{"compound": "glassy Al0.69Ta0.31O1.81", "method": "ML-hybrid DFT (HSE06)", "remark": "a learned potential made the glass", "predicted gap with tail states [eV]": 5.02}
{"compound": "amorphous Si52Ga15S26Se7", "method": "ML-r2SCAN+D3", "remark": "a learned potential made the glass", "predicted gap without tail states [eV]": 1.73}
{"compound": "amorphous Si69Sr23Al8 oxynitride with 21% N", "method": "ML-hybrid DFT (HSE06)", "remark": "a learned potential made the glass", "predicted gap with tail states [eV]": 4.51}
{"compound": "glassy LaSiOxNy (La:Si = 55:45, O:N = 64:36)", "method": "ML-hybrid DFT (HSE06)", "remark": "a learned potential made the glass", "predicted gap with tail states [eV]": 3.96}
{"compound": "glassy Ga0.4Al0.35Hf0.15Y0.1O1.575", "method": "ML-DFT (r2SCAN)", "remark": "a learned potential made the glass", "predicted gap with tail states [eV]": 3.79}
{"compound": "amorphous Ge27Si20Se29Te24", "method": "ML-r2SCAN+D3", "remark": "a learned potential made the glass", "predicted gap without tail states [eV]": 1.38}
{"compound": "glassy Si0.32As0.1Te0.58", "method": "ML-hybrid DFT (HSE06)", "remark": "a learned potential made the glass", "predicted gap without tail states [eV]": 1.73}
{"compound": "amorphous Si69Sc31 oxynitride with 20% N", "method": "ML-DFT (r2SCAN)", "remark": "a learned potential made the glass", "predicted gap with tail states [eV]": 3.37}
{"compound": "glassy As0.44Te0.41Se0.15", "method": "ML-r2SCAN+D3", "remark": "a learned potential made the glass", "predicted gap without tail states [eV]": 1.13}
{"compound": "glassy Si0.53Mg0.27Ta0.12Ti0.08O1.79", "method": "ML-hybrid DFT (HSE06)", "remark": "a learned potential made the glass", "predicted gap with tail states [eV]": 4.64}
{"compound": "amorphous Ge51Sb10Se27S12", "method": "ML-hybrid DFT (HSE06)", "remark": "a learned potential made the glass", "predicted gap without tail states [eV]": 1.58}
{"compound": "glassy SiTaScOxNy (Si:Ta:Sc = 77:13:10, O:N = 82:18)", "method": "ML-DFT (r2SCAN)", "remark": "a learned potential made the glass", "predicted gap with tail states [eV]": 3.01}